ML-r2SCAN+U+rVV10 predicts that the (111) surface of BaInNb2O6 (space group Fm-3m) has a surface energy per unit area of 1.14 J/m2.
ML-r2SCAN+rVV10 predicts that Fr2MnBr2F2 (space group I4/mmm) has a CBM effective mass of 0.37 m0.
ML-r2SCAN gives the (0 0 1) surface of Na2Ag(SCN)3 (space group P21/c) (from the bulk band edges) an ionisation energy of 6.00 eV.
ML-r2SCAN+rVV10 with HSE06 band edges gives Pt(111) on WO3(001) (monoclinic tungsten trioxide structure) a Schottky barrier height for electrons of 0.37 eV.
an ML model of a dielectric-dependent hybrid + spin-orbit coupling gives the CaGe0.25Ti0.75O3–Ag0.5K0.5NbO3 heterointerface (substrate: NaNbO3(001)) (remark: this method failed a lab check) a valence band offset E_v(CaTi0.75Ge0.25O3) − E_v(K0.5Ag0.5NbO3) of -0.71 eV.
ML-r2SCAN predicts that a neutral zirconium vacancy (Vac(Zr)) in ordered ZrVSe0.5S0.5 (space group P213) (Zr-rich) has an energy of formation of 2.43 eV.
ML-r2SCAN gives Al2O3 with a Hf3Sc metal gate, with 7 interfacial O atoms per nm² (remark: a learned potential made the glass) an unrelaxed work of separation of 2.62 J/m2.
ML-HSE06 gives BaLiI2O7 (space group Ama2) an ε_∞ of 3.40.
ML-HSE06 gives tellurium on the thallium site (Te(Tl)) in NaTlTe2 (space group I-42d) (remark: further charges may be stable) an ε(1+/0) − E_v of 0.66 eV.
ML-r2SCAN predicts that BaRaHg2Pb4F16 (space group Pc) has a CBM effective mass of 1.76 m0.
ML-r2SCAN+rVV10 predicts that RbLaHgTe3 (space group Cmcm) has a CBM effective mass of 0.28 m0.
ML-r2SCAN+rVV10 with HSE06 band edges gives tetragonal CaO2(001)/cubic SrN2O6(100) a valence band offset E_v(CaO2) − E_v(SrN2O6) of 3.16 eV.
ML-r2SCAN gives the (10-12) surface of CaScRuO6 (space group P-31c) a work function φ of 6.11 eV.
ML-r2SCANh predicts that Rb2Ge2S5 (space group C2/c) has an ε_s of 6.9.
ML-r2SCAN+rVV10 with HSE06 band edges gives cubic BeSe(110)/monoclinic As2Se3(010) a valence band offset E_v(BeSe) − E_v(As2Se3) of -0.59 eV.
ML-r2SCAN with HSE06 band edges gives a RhGa/InGaP2(001) stack (remark: this method failed a lab check) a Schottky barrier height for electrons of 0.87 eV.
ML-r2SCAN predicts that the (1 0 0) surface of Th4Ir2C (space group Fd-3m) has a work function φ of 3.01 eV.
ML-r2SCAN gives the Zr impurity in Au at T = 400 K a Gibbs free energy of grain boundary segregation of -0.24 eV.
ML-r2SCAN predicts that BaPd3Ge (space group P4mm) has a shear modulus of elasticity of 30.4 GPa.
ML-HSE06 + spin-orbit coupling gives In0.375Al0.625As0.8125P0.1875/ZnS0.5Te0.5 on In0.6875Ga0.3125P(001) (remark: this method failed a lab check) a valence band offset E_v(In0.375Al0.625As0.8125P0.1875) − E_v(ZnS0.5Te0.5) of 0.13 eV.
ML-r2SCAN predicts that BaAg3O6 (space group Cmmm) has a mean κ_lat at 300 K with no phonon–isotope scattering (r2SCAN phonon BTE) of 9.8 W/mK.
ML-r2SCAN predicts that KSc4B6O2 (space group P-3m1) has an estimated E_gap of 0.00 eV.
ML-r2SCAN gives Sr7ZrN6 (space group Pbcn) a m_h* of 6.9 m0.
ML-r2SCANh predicts that LiYAs2O7 (space group C2) (remark: without LO-TO splitting) has a highest-frequency Γ mode without LO–TO splitting of 939 1/cm.